Estimates from a network trained on simulations for real and hypothetical materials:

Q: What does ML-r2SCAN give for a neutral missing Cs atom in CsBeVS3 in C2/m, monoclinic (under cesium-rich conditions)?
A: The formation energy is 3.1 eV.

Q: What does ML-r2SCAN+U, with HSE06's ε∞ give for Rb2Cr5O13 in C2/m?
A: The static dielectric constant is 7.

Task: estimate the ML-r2SCAN+U and HSE06 result for ZnAsO4·H2O in C2/c, monoclinic.
Answer: static dielectric constant 7

Q: What does ML-r2SCAN give for Pd3Au2 in C2/m, monoclinic?
A: The predicted band gap is 0.0 eV.